Estimates for ideal, clean interfaces

At the estimated r²SCAN+rVV10 level, Sn(100) (I41/amd) on top of AlNbO4(001) (C2/m) (remark: this method failed a lab check: work of separation) shows an ideal work of separation (W_sep) of 0.32 J/m^2.
According to estimated r²SCAN+rVV10, P42/mnm GeO2(100) on R-3m Sb2Te2Se(0001) has an ideal work of separation (W_sep) of 0.25 J/m^2.
At the estimated r²SCAN+rVV10 level, Th(100) (Fm-3m) on top of Mo3Al2C(100) (P4132) shows an ideal work of separation (W_sep) of 3.89 J/m^2.
At the estimated r²SCAN+rVV10 level, NiTe2(0001) (P-3m1) on top of Ru5Si3(100) (Pbam) shows an ideal work of separation (W_sep) of 2.43 J/m^2.
At the estimated r²SCAN+rVV10 level, ScAlO3(100) (Pnma) on top of Cs2SnCl6(110) (Fm-3m) shows an ideal work of separation (W_sep) of 0.4 J/m^2.
According to estimated r²SCAN+rVV10, Rh(110) (Fm-3m) on top of HfMo2(100) (Fd-3m) has an ideal work of separation (W_sep) of 6.21 J/m^2.
At the estimated r²SCAN+rVV10 level, PtCoO2(01-12) (R-3m) on top of NdS(100) (Fm-3m) shows an ideal work of separation (W_sep) of 2.34 J/m^2.
According to estimated r²SCAN+rVV10, LaRu2(110) (Fd-3m) on top of Bi2Al4O9(010) (Pbam) (remark: this method failed a lab check: work of separation) has an ideal work of separation (W_sep) of 2.48 J/m^2.
At the estimated r²SCAN+rVV10 level, BaNb4O6(100) (P4/mmm) on top of YPt3(100) (Pm-3m) shows an ideal work of separation (W_sep) of 4.06 J/m^2.
According to estimated r²SCAN+rVV10, NiTe2(0001) (P-3m1) on top of Ta6S(001) (C2/c) has an ideal work of separation (W_sep) of 2.83 J/m^2.
According to estimated r²SCAN+rVV10, TaNi2(112) (I4/mmm) on top of Rh2P(100) (Fm-3m) has an ideal work of separation (W_sep) of 5.3 J/m^2.
At the estimated r²SCAN+rVV10 level, PrH2(110) (Fm-3m) on top of AlP(110) (F-43m) (remark: this method failed a lab check: work of separation) shows an ideal work of separation (W_sep) of 1.75 J/m^2.
At the estimated r²SCAN+rVV10 level, HfSi(110) (Pnma) on top of ZrPtGe(001) (Pnma) shows an ideal work of separation (W_sep) of 2.85 J/m^2.
According to estimated r²SCAN+rVV10, HfRu(110) (Pm-3m) on top of ZnGeP2(110) (I-42d) (remark: this method failed a lab check: work of separation) has an ideal work of separation (W_sep) of 2.9 J/m^2.
At the estimated r²SCAN+rVV10 level, AuZn(110) (Pm-3m) on top of LaAlO3(11-20) (R-3c) (remark: this method failed a lab check: work of separation) shows an ideal work of separation (W_sep) of 1.36 J/m^2.
According to estimated r²SCAN+rVV10, Fm-3m Ni(100) on Pmmn Cu3Sn(100) has an ideal work of separation (W_sep) of 3.67 J/m^2.
At the estimated r²SCAN+rVV10 level, C(0001) (P63/mmc) on top of Sn(100) (I41/amd) shows an ideal work of separation (W_sep) of 0.34 J/m^2.
According to estimated r²SCAN+rVV10, Pm-3m NbIr3(110) on P4/nmm ZrS(001) has an ideal work of separation (W_sep) of 2.61 J/m^2.